According to ML-r2SCAN+rVV10, the ML HfS2/Ta(111) interface has a unrelaxed work of separation of 2.43 J/m². At the ML-r2SCAN+rVV10 with HSE06 band edges level, the O_As defect in Ba2SrAs4 (Fdd2, No. 43) (remark: further charges may be stable) shows a transition level above valence band (+1/0) of 0.46 eV. At the ML-DFT-HSE06 level, MgGa2SiO6 (P21/c, No. 14) shows a predicted band gap of 5.14 eV. According to ML-DFT-r2SCAN, HoAuGa2 (Immm, No. 71) (remark: without LO-TO splitting) has a highest zone-center phonon frequency of 216 cm-1. According to ML-r2SCAN+rVV10, C15H13BrCl2N2O3 (P-1, No. 2) has a formation energy of -0.20 eV/atom. At the ML-DFT-PBEsol level, Zr8AuB2Pb4N4 (Pm, No. 6) shows a predicted band gap of 0.00 eV. According to ML-r2SCAN+rVV10, Ba2AgGe2P4 (C2/m, No. 12) has a shear modulus of 28.2 GPa. According to ML-DFT-r2SCAN, Ge(SeO3)2 (P21/c, No. 14) has a static dielectric constant of 7.3.